# ML estimates for materials that may not exist (not simulated directly)

Crystal & Theory & Remark & Energy of formation from the elements [eV atom⁻¹] \\
\hline
melt-quenched amorphous Ga–Ge–P (25 at.% Ga, 24 at.% Ge and 51 at.% P) & ML-r2SCAN+rVV10 & a learned potential made the glass & -0.21 \\
melt-quenched amorphous Si–As–Se (14 at.% Si, 44 at.% As and 42 at.% Se) & ML-r2SCAN+rVV10 & a learned potential made the glass & -0.12 \\
melt-quenched amorphous InSrO$_{x}$ (In:Sr = 57:43) & ML-r2SCAN+rVV10 & a learned potential made the glass & -2.25 \\
amorphous Ni73Al23Hf4 & ML-r2SCAN & a learned potential made the glass & -0.29 \\